Learned estimates of DFT results for known or invented materials

With ML-r²SCAN, we obtain for Fe₂Pt₃Mn [P3̄m1] a −ε′/ε″ (633 nm) of 0.16.
Calculations on TiNiAl [P-62m] with ML-r²SCAN yield a −ε′/ε″ (633 nm) of 0.04.
With ML-r²SCAN, we obtain for ZrZn₄Te [F4̄3m] a −ε′/ε″ (633 nm) of 0.12.
With ML-r²SCAN, we obtain for Sc₃Zr₂In [Pmc2₁] a −ε′/ε″ (633 nm) of 0.14.